Estimates, from a fitted model

# ML-estimated fundamental band gap [eV]; ML-estimated thermal conductivity [W/(m K)]; ML-estimated formation enthalpy [eV/atom]
YbNd0.2Pr0.8Se3 = 1.33, 0.87, -2.05
HfSnSe3 = 0.98, 1.25, -1.05
BaZrS0.7Se2.3 = 1.38, 0.93, -1.94
KLaGeSe4 = 2.46, 0.93, -1.35
AgBi0.92Sb0.08PbSe3 = 0.39, 0.373, -0.33
AgIn2Cd2TlSe6 = 1.41, 0.54, -0.56
Ag7TaSe6 = 1.01, 0.288, -0.32
In2CuAgTe4 = 0.91, 1.87, -0.31
P-1 RbNdTe3O8 = 3.48, 1.10, -1.85
Cu2Sn0.4Si0.6S3 = 1.66, 1.43, -0.51
MgAs2O6 = 5.14, 12.4, -1.90
Be4As3 = 1.19, 12.4, -0.29
Sr0.92Ca0.08FCl = 7.92, 1.71, -3.60
PIrS = 1.75, 22.4, -0.87
ZnEuSiSe4 = 2.42, 1.20, -1.21
Rb2Mg2.7Cd0.3Ge2S8 = 3.31, 1.04, -1.22
AgCeBaS3 = 2.10, 0.92, -1.91
In1.5Cu0.5Se2.05 = 1.05, 2.85, -0.56
CuS2O6F2 (P-3, #147) = 3.25, 2.35, -1.48
Ce2CdS2N2 = 1.76, 3.87, -1.64
Ta2MoK4O10 = 3.67, 1.35, -2.57
KSbTe2 = 0.50, 0.80, -0.56
Zn3In1.97Al0.03S6 = 2.83, 2.47, -0.84
Mn0.0185Al0.1In0.53Ga0.3515As = 0.92, 4.72, -0.34
P-1 AgTmP2S6 = 2.39, 1.38, -0.82
AlRb9As4 = 0.81, 0.57, -0.54
CdAl4Sb0.6As3.4Se = 1.95, 5.4, -0.58
In2FeSe2.49S1.51 = 1.16, 1.90, -0.63
Mg0.85Nb2In0.15Pb3O9 = 3.51, 1.34, -2.26
Ba0.52Sr0.48O = 4.62, 2.40, -2.94
La2O2CN2 = 4.30, 4.31, -2.33
NaI0.38Br0.62 = 5.93, 1.32, -1.71